# Output of a DFT surrogate for materials that may not exist

Formula; Symmetry; Case; Theory; Remark; Result
triclinic Cs12Zn5GeSe12; P1; -; ML-r2SCAN+rVV10; without LO-TO splitting; highest zone-center phonon frequency 257 cm⁻¹
glassy Si0.49La0.26Ba0.25O0.968N0.435; -; -; ML-r2SCAN with HSE06's shift; "a learned potential made the glass; this method failed a lab check"; estimated Tauc gap 4.07 eV
monolayer phosphorene on Ru(10-10); -; -; ML-r2SCAN+rVV10 with HSE06 band edges; this method failed a lab check; electron barrier 0.58 eV
Ta3Ru; Pnma; (001) surface; ML-RPBE; -; adsorption energy of H by RPBE -0.84 eV
InGaAs2(001) with an ErGa3 overlayer; -; -; ML-r2SCAN with HSE06 band edges; "this method failed a lab check; 4f levels left out"; electron barrier -0.31 eV
largely disordered Sc3Zr on amorphous Al2O3 with 7 O/nm² between them; -; -; ML-r²SCAN; "a learned potential made the glass; this method failed a lab check"; effective work function 3.14 eV
rhombohedral H2Ge3OF12; R-3m; -; ML-r²SCAN; -; hole mass 12.4 m_e
rhombohedral Hf2O(SO4)3; R-3c; -; ML-r²SCAN; -; static dielectric constant 8.7